Q: What does ML-r2SCAN give for a neutral O vacancy in Sr2Ca2Ru3O10 [P21/m] (O-rich)?
A: The defect formation enthalpy ΔHf is 3.6 eV.

Task: estimate the ML-r2SCAN result for a-SiO2/(Y,Mo)Ox/a-HfO2 (Y:Mo = 75:25 in the interlayer) (remark: a learned potential made the glass; this method failed a lab check; the HfO2 is largely crystalline).
Answer: shift in threshold voltage -0.32 V

Task: estimate the ML-r2SCAN+rVV10 with HSE06 band edges result for P63/mmc MoS2(0001) on Pnma PbBi2S4(001), fit 3.
Answer: Ev(MoS2) - Ev(PbBi2S4) 0.3 eV

Task: estimate the ML-r2SCAN+rVV10 result for Hg6SiSe8 [P-42m, tetragonal].
Answer: hole effective mass 0.8 m_0

Q: What does ML-r2SCAN with HSE06's shift give for Ti-Al-O glass (cation ratio Ti:Al = 50:50) (remark: a learned potential made the glass; this method failed a lab check)?
A: The predicted Tauc gap is 4.2 eV.

Q: What does ML-r2SCAN give for Y4CoAu3 [Pmm2, orthorhombic]?
A: The unscreened plasma frequency is 2.8 eV.

Task: estimate the ML-r2SCAN+U result for CrReF7 [C2221, orthorhombic].
Answer: G-modulus 28 GPa

Q: What does ML-r2SCAN+rVV10 give for Cs2CaCdBi2 [P-4m2, tetragonal]?
A: The electron effective mass is 0.11 m_0.

Task: estimate the ML-r2SCAN result for a dilute Ir solute in manganese (Mn) [Fm-3m, cubic].
Answer: solution energy relative to the elemental solute -1.1 eV

Task: estimate the ML-PBEsol result for the (101) surface of MoGaSi [P-1].
Answer: specific surface energy 1.9 J m⁻²

Task: estimate the ML-r2SCAN result for Cs14K3Li28TaO25 [C2/c, monoclinic].
Answer: static εr 12

Task: estimate the ML-r2SCAN result for Ca4ZnCuRu2O4 [P4/mmm, tetragonal].
Answer: bulk modulus 119 GPa

Q: What does ML-HSE06 with spin–orbit coupling give for the interface of ZnxCd1−xSe (x = 0.25) with AlxGa1−xAs (x = 0.625), pseudomorphic on InP(001) (remark: this method failed a lab check)?
A: The Ev(Zn0.25Cd0.75Se) - Ev(Al0.625Ga0.375As) is -0.7 eV.

Task: estimate the ML-r2SCAN+rVV10 result for a (010)-oriented K2GeH6C11O9 surface [Ima2, orthorhombic].
Answer: specific surface energy 0.3 J m⁻²

Task: estimate the ML-r2SCAN+rVV10 with HSE06 band edges result for 1L-α-In2Se3 (octahedral In down) supported on TaN (110) (remark: this method failed a lab check).
Answer: n-type SBH 0.1 eV

Task: estimate the ML-r2SCAN+rVV10 result for 1L-GaSe supported on VS2.
Answer: ideal work of separation (unrelaxed) 0.3 J m⁻²

Q: What does ML-r2SCAN give for CrCoCu6 [Amm2, orthorhombic]?
A: The bulk modulus is 153 GPa.

Task: estimate the ML-r2SCAN+rVV10 with HSE06 band edges result for Rh(111) on WO3(−101) (monoclinic tungsten trioxide structure).
Answer: n-type SBH 0.1 eV

Q: What does ML-HSE06 give for neodymium tantalate (NdTaO4) [Cmc21, orthorhombic]?
A: The high-frequency dielectric constant ε∞ is 4.4.

Task: estimate the ML-HSE06 with spin–orbit coupling result for GaAs0.625Sb0.375/In0.0625Al0.625Ga0.3125As0.6875Sb0.3125 on InP(001) (remark: this method failed a lab check).
Answer: Ec(In0.0625Al0.625Ga0.3125As0.6875Sb0.3125) - Ec(GaAs0.625Sb0.375) 0.5 eV

Task: estimate the ML-r2SCAN+rVV10 result for Al (111) deposited on thortveitite-structured Sc2Si2O7 (111) (remark: this method failed a lab check).
Answer: interfacial cleavage energy 0.8 J m⁻²

Q: What does ML-r2SCAN and r2SCAN+rVV10 give for Sr2Ca4Bi6Se15 [P-1, triclinic]?
A: The high-frequency dielectric constant ε∞ is 10.

Q: What does ML-r2SCAN+rVV10 give for C2H6N4S [P-1, triclinic]?
A: The predicted E_gap is 3.7 eV.

Q: What does an ML model of a dielectric-dependent hybrid with spin–orbit coupling give for the interface of PbZrxGe1−xO3 (x = 0.5) with KTaO3, pseudomorphic on SrTiO3(001) (remark: this method failed a lab check)?
A: The Ec(KTaO3) - Ec(PbZr0.5Ge0.5O3) is -0.4 eV.